Machine-learning estimates, not calculations

When the Ta₂O₅(100) (C2/c)/Al₂O₃(0001) (R3̄c) interface is calculated with ML-r2SCAN+rVV10, the work of separation is 1.19 J/m².
We ran ML-r2SCAN+rVV10 on the LaPt₂(110) (Fd3̄m)/SrNbO₃(100) (Pnma) interface and found that its work of separation is 2.39 J/m².
When P-4m2 InGaP2(112) [zincblende (110)] on Fm-3m Tl2PtCl6(110) is calculated with ML-r2SCAN+rVV10, the work of separation is 0.38 J/m².
We ran ML-r2SCAN+rVV10 on the RbHoO₂(101̄4) (R3̄m)/KCl(110) (Fm3̄m) interface and found that its work of separation is 0.41 J/m².
We ran ML-r2SCAN+rVV10 on Cmcm ScGe(001) on Cmcm La3TaO7(110) (remark: this method failed a lab check: work of separation) and found that its work of separation is 1.47 J/m².
We ran ML-r2SCAN+rVV10 on the In₂Si₂O₇(110) (C2/m)/AlO₂H(100) (Pnma) interface and found that its work of separation is 0.69 J/m².
When the ScGe(111) (Cmcm)/YB₁₂(100) (Fm3̄m) interface is calculated with ML-r2SCAN+rVV10, the work of separation is 2.76 J/m².
When the LaH₂(111) (Fm3̄m)/Ti₉Se₂(100) (Pbam) interface is calculated with ML-r2SCAN+rVV10, the work of separation is 1.91 J/m².
We ran ML-r2SCAN+rVV10 on the V₃Si(111) (Pm3̄n)/Ni₂In₃(0001) (P3̄m1) interface and found that its work of separation is 3.09 J/m².
When the Zr(0001) (P6₃/mmc)/GeO₂(101̄0) (P3₁21) interface is calculated with ML-r2SCAN+rVV10 (remark: this method failed a lab check: work of separation), the work of separation is 4.24 J/m².
We ran ML-r2SCAN+rVV10 on the HfB₂(101̄1) (P6/mmm)/InGaSb₂(100) (P4̄m2) [zincblende (110)] interface (remark: this method failed a lab check: work of separation) and found that its work of separation is 1.62 J/m².
We ran ML-r2SCAN+rVV10 on the Sc₄C₃(100) (I4̄3d)/Rb₂TeCl₆(100) (Fm3̄m) interface and found that its work of separation is 0.87 J/m².
When K(110) on a V₂C(111) substrate is calculated with ML-r2SCAN+rVV10 (remark: this method has passed no lab check, and failed one on pairs that react), the work of separation is 0.96 J/m².
When TiN(001) on a CeO₂(110) substrate is calculated with ML-r2SCAN+rVV10 (remark: this method failed a lab check: a work of adhesion's change between two substrates), the work of separation is 1.99 J/m².
When the HfO₂(110) (Pca2₁)/Sr₄P₂O(001) (I4/mmm) interface is calculated with ML-r2SCAN+rVV10, the work of separation is 2 J/m².
When Ru(0001) on B-ended ScB2(0001) (aluminium diboride structure) is calculated with ML-r2SCAN+rVV10 (remark: this method has passed no lab check, and failed one on pairs that react), the work of separation is 5.86 J/m².
We ran ML-r2SCAN+rVV10 on the InN(101̄0) (P6₃mc)/BiO₂(100) (C2/c) interface and found that its work of separation is 1.11 J/m².
When Cu(111) on C(110) (diamond structure) is calculated with ML-r2SCAN+rVV10 (remark: this method failed its lab check), the work of separation is 3.19 J/m².
When the SrRuO₃(010) (Pnma)/SrMg(100) (Pm3̄m) interface is calculated with ML-r2SCAN+rVV10, the work of separation is 3.84 J/m².
When the Mg(101̄0) (P6₃/mmc)/4H SiC(101̄0) interface is calculated with ML-r2SCAN+rVV10 (remark: this method failed a lab check: work of separation), the work of separation is 2.5 J/m².
We ran ML-r2SCAN+rVV10 on the Ir₃Si(101) (I4/mcm)/ZrH₂(112) (I4/mmm) interface and found that its work of separation is 3.35 J/m².
When the ZrGe(010) (Pnma)/K₂S(110) (Fm3̄m) interface is calculated with ML-r2SCAN+rVV10 (remark: this method failed a lab check: work of separation), the work of separation is 1.17 J/m².
When the CrSb(0001) (P6₃/mmc)/LiPd(0001) (P6̄m2) interface is calculated with ML-r2SCAN+rVV10, the work of separation is 2.79 J/m².
We ran ML-r2SCAN+rVV10 on P63/mmc Tc(0001) on Pm-3m FeNi3(111) and found that its work of separation is 4.85 J/m².
We ran ML-r2SCAN+rVV10 on the BaAg₅(0001) (P6/mmm)/Ir(111) (Fm3̄m) interface and found that its work of separation is 2.98 J/m².
We ran ML-r2SCAN+rVV10 on P213 PdGa(110) on P63/mmc Nb4AlC3(0001) and found that its work of separation is 3.7 J/m².
When Im-3m Fe(110) on Pm-3m ZrRh3(100) is calculated with ML-r2SCAN+rVV10, the work of separation is 4.49 J/m².
When Au(001) on PbF2(110) (fluorite structure) is calculated with ML-r2SCAN+rVV10 (remark: this method failed a lab check: a work of adhesion's change between two substrates), the work of separation is 0.57 J/m².
When the AuSn(0001) (P6₃/mmc)/TaO₂(100) (P4₂/mnm) interface is calculated with ML-r2SCAN+rVV10, the work of separation is 0.95 J/m².
When the Ru(0001) (P6₃/mmc)/TmOI(001) (P4/nmm) interface is calculated with ML-r2SCAN+rVV10 (remark: this method failed a lab check: work of separation), the work of separation is 0.75 J/m².
We ran ML-r2SCAN+rVV10 on the ZrB₂(0001) (P6/mmm)/LaRh₂(110) (Fd3̄m) interface and found that its work of separation is 5 J/m².
We ran ML-r2SCAN+rVV10 on Cmcm CaAg(001) on Pm-3m NdB6(111) and found that its work of separation is 1.37 J/m².